{"formula": "Ba2CrP2S", "sg": "P-1", "xc": "ML-DFT-r2SCAN", "bulk modulus divided by modulus of rigidity": 1.98}
{"formula": "Ru2AgIn4Mg4", "sg": "Cmcm", "xc": "ML-DFT-r2SCAN", "bulk modulus divided by modulus of rigidity": 2.20}
{"formula": "AgSrO5P", "sg": "C2/c", "xc": "ML-r²SCAN+U", "bulk modulus divided by modulus of rigidity": 2.84}
{"formula": "ordered TaAl1.5In2.5V6N4", "sg": "P-4", "xc": "ML-DFT-r2SCAN", "bulk modulus divided by modulus of rigidity": 1.63}